Machine-learning estimates, not calculations

* SiGe, ordered as zinc blende (the real alloy is random), N_Si substitutional defect adjacent to a single K interstitial: ML-estimated HSE06 binding energy (positive if they attract) (N_Si(-1) + K_i(+1) → N_Si–K_i(0)) 0.98 eV
* litharge-type SnO, W(i) in charge state +3: surrogate r2SCAN migration enthalpy 1.29 eV
* CdTe (F-43m), interstitial bromine diffusion, zinc-blende, charge -1: ML-r2SCAN migration barrier 0.85 eV
* hexagonal La2O3, nearest-neighbor pair of an extra, interstitial N atom and a Co_i interstitial: ML-estimated HSE06 binding energy (positive if they attract) (Co_i(+2) + N_i(+2) → Co_i–N_i(+4)) -0.16 eV